{"formula": "Rh₃Pd₂₁Zr₄Li₄", "sg": "R3̄m", "xc": "ML-r²SCAN", "electron-phonon resistivity at 300 K [uOhm cm]": 36.5}
{"formula": "β-Al₁.₅Ga₀.₅O₃/β-In₀.₂₅Ga₁.₇₅O₃ heterostructure, coherently strained to (001)-oriented β-Al₁.₅Ga₀.₅O₃", "xc": "an ML model of a dielectric-dependent hybrid + SOC", "remark": "this method failed a lab check", "conduction band step from β-Al₁.₅Ga₀.₅O₃ to β-In₀.₂₅Ga₁.₇₅O₃ [eV]": -1.67}
{"formula": "RuCoSrO₅", "sg": "C2/c", "case": "V_{O}×, O-rich", "xc": "ML-r²SCAN", "formation enthalpy [eV]": 2.57}
{"formula": "gallium monosulfide", "sg": "R3̄m", "case": "V_{Ga}", "xc": "ML-HSE", "remark": "further charges may be stable", "E(0/1-) - E_VBM [eV]": 0.17}
{"formula": "RuLaC₂", "sg": "Cmcm", "xc": "ML-r²SCAN", "bulk modulus B0 [GPa]": 166}
{"formula": "PSb₃Te₆", "sg": "P1̄", "case": "V_{P}, at the defect's most favorable μ limit", "xc": "ML-r2SCAN+rVV10 with HSE06 band edges", "remark": "further charges may be stable", "ΔHf (EF = E_VBM + Eg/2) [eV]": 0.66}
{"formula": "Hf₂S (101̄0) deposited on Zr₃AlN (010)", "xc": "ML-r2SCAN+rVV10", "remark": "this method failed a lab check", "ideal work of separation [J/m²]": 3.17}
{"formula": "amorphous Pr0.9Hf0.1O1.55 on GaN", "xc": "ML-r2SCAN with hybrid band edges", "remark": "a learned potential made the glass; this method failed a lab check; 4f levels left out", "conduction band offset (Pr₀.₉Hf₀.₁O₁.₅₅ relative to GaN) [eV]": 1.51}
{"formula": "CeAsO₃", "sg": "P2₁/c", "xc": "ML-r2SCAN+U", "remark": "without LO-TO splitting", "highest optical phonon frequency at Γ [1/cm]": 757}
{"formula": "PdIrNbTi", "sg": "Pmmm", "xc": "ML-r²SCAN", "plasma frequency [eV]": 5.79}
{"formula": "Mn4NiZnN2", "sg": "P-6m2", "case": "(10-10) surface", "xc": "ML-r²SCAN", "E_vac − EF [eV]": 4.18}
{"formula": "copper", "case": "Au at infinite dilution", "xc": "ML-r²SCAN", "heat of solution ΔH_sol from the pure element [eV]": 0.11}
{"formula": "Hf₂CaF₁₀", "sg": "C2/c", "case": "V_{F}", "xc": "ML-HSE", "remark": "further charges may be stable", "E(1+/0) - E_VBM [eV]": 7.46}
{"formula": "Ga₅IrZnLa", "sg": "Imm2", "xc": "ML-r²SCAN", "plasma frequency [eV]": 4.40}
{"formula": "FeLa₆Br₁₀", "sg": "P4₁", "xc": "ML-r2SCAN+rVV10", "electron band mass [m0]": 9.2}
{"formula": "Nb₃Ti₁₈C₁₆N₃ (100)", "sg": "C2/m", "xc": "an ML model of the study of adsorption in HSE06+D4 (starting from r2SCAN's structures)", "adsorption energy ΔE_O calculated with HSE06+D4 [eV]": -1.36}
{"formula": "Ca3MgMn2Bi8", "sg": "Pmm2", "case": "Bi and Mg on each other's sites, charge: 0", "xc": "ML-r2SCAN+rVV10", "energy cost of swapping two nearby atoms [eV]": 0.89}
{"formula": "TaZr3Re6Au2", "sg": "P3m1", "xc": "ML-r2SCAN, quasi-harmonic to first order", "r2SCAN-calculated average linear thermal expansivity at T = 300 K [×10⁻⁶ K⁻¹]": 5.7}
{"formula": "HgNaBa₃CsN₂ (213̄0)", "sg": "P6₃/mmc", "xc": "ML-r2SCAN+rVV10", "surface energy per unit area [J/m²]": 0.32}
{"formula": "amorphous Pr₀.₅Y₀.₅O₁.₂₉N₀.₁₄/4H-SiC stack", "xc": "ML-r2SCAN with hybrid band edges", "remark": "a learned potential made the glass; this method failed a lab check; 4f levels left out", "conduction band offset (Pr₀.₅Y₀.₅O₁.₂₉N₀.₁₄ relative to 4H-SiC) [eV]": -0.10}
{"formula": "C₈H₁₆Ag₂N₈Pt", "sg": "P1̄", "xc": "ML-r²SCAN", "bulk modulus B0 [GPa]": 15.4}
{"formula": "N-terminated diamond (001)/Nb interface", "xc": "ML-r²SCAN", "γ_int [J/m²]": 1.66}
{"formula": "orthorhombic strontium hafnium oxide", "sg": "Pnma", "case": "N_{O}", "xc": "ML-HSE", "remark": "further charges may be stable", "E(0/1-) - E_VBM [eV]": 2.22}
{"formula": "Nb₅Ti₅P₆", "sg": "Amm2", "xc": "ML-r²SCAN", "estimated band gap [eV]": 0.00}
{"formula": "KTa₀.₅Sb₀.₅O₃/SrSn₀.₅Ti₀.₅O₃ heterostructure, coherently strained to (001)-oriented NaNbO₃", "xc": "an ML model of a dielectric-dependent hybrid + SOC", "remark": "this method failed a lab check", "conduction band step from KTa₀.₅Sb₀.₅O₃ to SrSn₀.₅Ti₀.₅O₃ [eV]": 0.25}
{"formula": "two-layer ReOS", "xc": "ML-r2SCAN+rVV10", "remark": "this method failed a lab check", "W_sep [J/m²]": 0.332}
{"formula": "crystalline MoTaN₂ deposited on amorphous ZrO₂, with 2 O/nm² at the interface", "xc": "ML-r²SCAN", "remark": "a learned potential made the glass; this method failed a lab check", "Φm,eff [eV]": 3.98}
{"formula": "Bi₃CuHf₅", "sg": "P6₃/mcm", "xc": "ML-r2SCAN+rVV10", "bulk modulus B0 [GPa]": 123}
{"formula": "two-layer Ta₃SeI₇", "xc": "ML-r2SCAN+rVV10", "remark": "this method failed a lab check", "W_sep [J/m²]": 0.264}
{"formula": "two-layer PdO₂", "xc": "ML-r2SCAN+rVV10", "remark": "this method failed a lab check", "W_sep [J/m²]": 0.384}
{"formula": "Na5VS4F2", "sg": "Amm2", "xc": "ML-r²SCAN", "G-modulus [GPa]": 12.9}
{"formula": "PuFeBr₆", "sg": "I4₁/acd", "xc": "ML-r2SCAN+U+rVV10", "mh [m0]": 6.8}